Machine-learning estimates, not calculations

According to estimated r²SCAN+rVV10, NaBr (110)/Cu<sub>2</sub>SiS<sub>3</sub> (010) has a work per unit area to separate the interface into two free surfaces of 0.32 J m⁻².
According to estimated r²SCAN+rVV10, TaB<sub>2</sub> (10-11)/Mg<sub>3</sub>Sb<sub>2</sub> (0001) (remark: this method failed a lab check: work of separation) has a work per unit area to separate the interface into two free surfaces of 1.37 J m⁻².